Approximate values from a learned model for real and hypothetical materials

| crystal | space group | case | theory | remark | result |
|---|---|---|---|---|---|
| Mg2CuAg3Ge2Se8 | P-1 | Mn on Cu's site | ML-r²SCAN+rVV10 with HSE06 band edges | further charges may be stable | (+/0) charge transition level above the VBM 1.2 eV |
| LaAl7P8 | P3m1 | - | ML-r²SCAN+rVV10 | - | formation energy per atom -0.8 eV per atom |
| tetragonal Y2CoAuC | P4/mmm | - | ML-r²SCAN, quasi-harmonic to first order | - | mean linear thermal expansion coefficient at room temperature from r2SCAN 8 10⁻⁶/K |
| a-SiO2/a-HfO2 (oxide layer: 50% Ba + 50% Ti) | - | - | ML-DFT (r2SCAN) | a learned potential made the glass; this method failed a lab check; the HfO2 is largely crystalline | gate threshold voltage shift -0.78 V |